compound  symmetry  system  theory  result
Ba$_2$ZrWO$_6$  I4/mmm  -  ML-HSE06 hybrid DFT  birefringence δ 0.033
Sc6MoO12  P21  at 300 K  ML-r2SCAN meta-GGA  phonon thermal diffusivity D$_{ph}$ 1.32 mm²/s
potassium carbonate  P2$_1$/c  -  ML-r2SCAN meta-GGA  Fröhlich α (holes) 16.3
CaCo$_6$PtRh$_2$Au$_2$  C2/m  -  ML-r2SCAN meta-GGA  mean atomic volume 14.7 Å3/atom
La3CrSn2Se10  Amm2  -  ML-r²SCAN+rVV10  estimated smallest direct gap 0.84 eV
RuP2O7  P21/c  -  ML-r²SCAN shifted to the HSE06 gap  theoretical maximum power conversion efficiency of a 0.5 μm thick solar cell from direct absorption 12.0 %
YPt4Sn12  Im-3  -  ML-r2SCAN meta-GGA  lightness in the CIE L*a*b* color space 80.5
Ba$_2$Pb$_3$O$_8$  C2/m  -  ML-PBEsol+U  intensity of the strongest IR band 1745 km/mol
CaV$_2$SO$_8$  C2/m  -  ML-HSE06 hybrid DFT  bandgap calculated with spin–orbit coupling (SOC) 2.81 eV
Ag$_2$TeSe$_2$  P$\bar{1}$  -  ML-r²SCAN+rVV10  magnetic moment 0.000 μ_B/atom
actinium oxybromide  P4/nmm  -  ML-r2SCAN meta-GGA  hole effective mass in the ab plane 1.72 m0
SrAl$_2$Ge$_2$O$_8$  P$\bar{3}$  -  ML-r2SCAN meta-GGA  Fröhlich α (holes) 10.8